Estimates, from a fitted model

Columns: ML-estimated band gap [eV]; ML-estimated bulk modulus B [GPa]; ML-estimated ion-clamped dielectric constant
AgRbSe₃S is 1.88 17.6 5.8
B₀.₀₁₁₅Al₀.₂₁₈₅In₀.₀₂Ga₀.₇₅As is 1.64 75 10.2
Ge(MoO3)2 is 1.05 213 6.3
Zn₃Rb₉As₅ is 1.32 17.0 5.1
Cd₀.₈Cu₀.₂O is 1.96 137 5.7
MnPrCuS3 is 1.85 67 7.7
LaNa₃TeSCl₂ is 3.11 30.5 4.14
Sr3Bi1.06Ti0.0776N0.8924O0.05 is 0.84 48.3 9.3
orthorhombic Li₂EuGeSe₄ (Ama2) is 2.23 36.8 5.6
LaAu0.947Sb1.5Si0.5 is 0.47 75 17.3
Lu0.52Nd0.48VO4 (I41/amd) is 3.60 127 3.96
TlSmF₂S₆ is 2.14 26.8 5.1
Ni3Sb6Bi4O24 is 2.59 138 4.75
Mg2SiSe4 is 3.02 51 5.5
Cu₂SrGeO₄ is 2.26 87 4.04
Sb₀.₇₂Bi₀.₂₈SeI is 1.46 22.2 10.8